# Properties predicted by machine learning for possibly hypothetical materials

With ML-DFT-r2SCAN, we obtain for the (10-12) surface plane of MnNb12InTe2 in P-31c a work function of 3.75 eV.